Machine-learning estimates for real and hypothetical materials (not simulated directly):

At the ML-r²SCAN level, hexagonal Zr3MnSb5 (P63/mcm) shows an estimated band gap of 0.00 eV.
At the ML-r²SCAN level, Ti-Zn-Ta-O glass (cation ratio Ti:Zn:Ta = 70:22:8) (remark: a learned potential made the glass) shows a static dielectric constant of 27.4.
At the ML-r2SCAN+rVV10 level, amorphous Sn57Hf43 oxide (remark: a learned potential made the glass) shows a density of 7.77 g/cm³.
At the ML-r2SCAN+rVV10, without spin-orbit coupling, over all directions level, monoclinic CsSbS2 (C2/m) shows a mean electron effective mass of 0.65 m_e.
At the ML-r²SCAN level, the (001) facet of tetragonal LaFe2P2 (I4/mmm) shows a surface energy of 1.19 J/m2.
According to ML-r2SCAN+U, tetragonal AgNiScF6 (P42nm) has a mean electron effective mass of 0.72 m_e.
According to an ML model of a dielectric-dependent hybrid with spin–orbit coupling, β-AlGaO3/β-Al0.75Ga1.25O3 on β-Ga2O3(010) (remark: this method failed a lab check) has an electron barrier from the first layer into the second of -0.31 eV.
According to ML-r²SCAN, orthorhombic Rb5SbO5 (Cmc21) has a hole mass of 12.4 m_e.
At the ML-r²SCAN level, trigonal Ca8Au2Sn (P3) shows a formation energy of -0.52 eV/atom.
At the ML-HSE06 level, Si-Sr-Ti-O glass (cation ratio Si:Sr:Ti = 66:28:6) (remark: a learned potential made the glass) shows an estimated gap with tail states of 4.74 eV.
At the ML-r2SCAN+rVV10 with HSE06 band edges level, LuPO4(110) [I41/amd] covered by FeP2(101) [Pnnm] shows a valence offset (film less substrate) of 3.77 eV.
At the ML-HSE06 level, interstitial O in LaErO3 (Pnma) (remark: further charges may be stable; 4f levels left out) shows a transition level above valence band (+1/0) of 0.53 eV.
At the ML model of a dielectric-dependent hybrid with spin–orbit coupling level, the PbTiO3/BaZrO3 interface on BaHf0.75Ti0.25O3(001) (remark: this method failed a lab check) shows an electron barrier from the first layer into the second of 1.72 eV.
According to ML-r²SCAN, orthorhombic Sc2CoAuP4 (Amm2) has a shear modulus of 58 GPa.
At the ML-r²SCAN level, cubic VPdSc (F-43m) shows an estimated band gap of 0.00 eV.
According to ML-HSE06, rhombohedral Ce2Fe2O7 (R3) has an electronic permittivity of 6.20.
At the ML-r2SCAN+rVV10 with HSE06 band edges level, NiAl(110)/MgTiO3(10−14) shows an electron barrier of 1.00 eV.
At the ML-r²SCAN level, a Bi3Ag gate electrode on ZrO2, with 2 interfacial O atoms per nm² (remark: a learned potential made the glass; this method failed a lab check) shows an effective work function of 4.63 eV.
At the ML-r²SCAN level, CuAuGe (Pnma) shows an estimated band gap of 0.00 eV.
According to ML-r²SCAN, TlP (R3c) (temperature: 300) has a mean lattice thermal conductivity with one isotope of each element at 300 K by the Boltzmann equation in r2SCAN of 3.8 W/(m K).
According to ML-r2SCAN+rVV10, Ta-Zr-Al-Nb-O glass (cation ratio Ta:Zr:Al:Nb = 48:33:11:8) (remark: a learned potential made the glass) has a density of 6.41 g/cm³.
According to ML-HSE06, germanium-antimony-tellurium glass (24 at.% Ge, 4 at.% Sb and 72 at.% Te) (remark: a learned potential made the glass) has an estimated gap without tail states of 1.22 eV.
According to ML-r²SCAN, amorphous In29Ge8Se63 (remark: a learned potential made the glass) has a static dielectric constant of 16.4.
According to ML-r²SCAN, monoclinic BaNi2Si2 (C2/m) has a plasma frequency of 3.62 eV.
According to ML-r²SCAN, rhombohedral MgSnHfO5 (R-3m) has a mean electron effective mass of 0.41 m_e.
According to ML-r2SCAN+rVV10, orthorhombic K2ZrTeSe2 (Cmcm) has a mean electron effective mass of 0.67 m_e.
According to ML-HSE06, monoclinic Ag4CdFe2TiO8 (C2/m) has an estimated band gap of 2.26 eV.
At the ML-r2SCAN with HSE06's shift level, Mg/Zn-doped SiO2 glass (16 cation % Mg and 5 cation % Zn) (remark: a learned potential made the glass; this method failed a lab check) shows an estimated Tauc gap of 6.06 eV.
According to ML-r2SCAN+rVV10, the (010) facet of orthorhombic LiSnTeSe (Pna21) has an ionization energy of 5.13 eV.
At the ML-r²SCAN level, orthorhombic Y2MnNi2 (Immm) shows an estimated band gap of 0.00 eV.
At the ML-r²SCAN level, a BaPt gate electrode on HfSiO4, with 2 interfacial O atoms per nm² (remark: a learned potential made the glass; this method failed a lab check) shows an effective work function of 3.81 eV.
At the ML-r2SCAN+rVV10 level, ThN(111) [Fm-3m]/Sr2Nb5O9(001) [P4/mmm] (remark: this method failed a lab check) shows a work of separation of 2.27 J/m².